Surrogate-model predictions

At the ML-estimated r2SCAN+rVV10 level, a film of Ca3WO6 (010) on KF (100) shows a work of separation of 0.6 J/m².